{"compound": "a-(Al2O3)0.923(HfO2)0.077", "method": "ML-r2SCAN+rVV10", "remark": "a learned potential made the glass", "gravimetric density [g cm⁻³]": 3.54}
{"compound": "amorphous Al40Se39La21 oxide", "method": "ML-r2SCAN+rVV10", "remark": "a learned potential made the glass", "gravimetric density [g cm⁻³]": 4.36}
{"compound": "a-(GeO2)0.47(ZrO2)0.24(HfO2)0.17(SiO2)0.12", "method": "ML-r2SCAN+rVV10", "remark": "a learned potential made the glass", "gravimetric density [g cm⁻³]": 4.99}
{"compound": "amorphous Si55N25Y15B5 oxide", "method": "ML-r2SCAN+rVV10", "remark": "a learned potential made the glass", "gravimetric density [g cm⁻³]": 3.02}
{"compound": "amorphous Zr30Te31Sb4Se35", "method": "ML-r2SCAN+rVV10", "remark": "a learned potential made the glass", "gravimetric density [g cm⁻³]": 5.37}
{"compound": "a-(ZrO2)0.78(Nb2O5)0.22", "method": "ML-r2SCAN+rVV10", "remark": "a learned potential made the glass", "gravimetric density [g cm⁻³]": 5.20}
{"compound": "a-(SiO2)0.866(P2O5)0.07(BaO)0.064", "method": "ML-r2SCAN+rVV10", "remark": "a learned potential made the glass", "gravimetric density [g cm⁻³]": 2.48}
{"compound": "a-Ti28Ga11Ge12S49", "method": "ML-r2SCAN+rVV10", "remark": "a learned potential made the glass", "gravimetric density [g cm⁻³]": 3.75}
{"compound": "a-B0.55Si0.45O0.954N0.514", "method": "ML-r2SCAN+rVV10", "remark": "a learned potential made the glass", "gravimetric density [g cm⁻³]": 2.17}
{"compound": "a-Ni16Te33Se13S38", "method": "ML-r2SCAN+rVV10", "remark": "a learned potential made the glass", "gravimetric density [g cm⁻³]": 4.43}
{"compound": "Co79B7C14 metallic glass", "method": "ML-r2SCAN meta-GGA", "remark": "a learned potential made the glass", "gravimetric density [g cm⁻³]": 8.35}
{"compound": "amorphous W59Al26Si15 oxide", "method": "ML-r2SCAN+rVV10", "remark": "a learned potential made the glass", "gravimetric density [g cm⁻³]": 4.58}